ML estimates for real and hypothetical materials (not first-principles results):

When orthorhombic Cu2GaLaO7Sr2 in Ima2, no. 46 is calculated with ML-DFT (r2SCAN), the valence-band hole effective mass is 0.58 m₀. When NaCd7Hg7BiS16 in Pnma is calculated with ML-r2SCAN+rVV10, the valence-band hole effective mass is 1.34 m₀. When trigonal Ga2S4SeSr2 in P-3m1, no. 164 is calculated with ML-r2SCAN+rVV10, the valence-band hole effective mass is 1.22 m₀. We ran ML-DFT (r2SCAN) on monoclinic CuGe2LaO6 in P21, no. 4 and found that its valence-band hole effective mass is 10.5 m₀.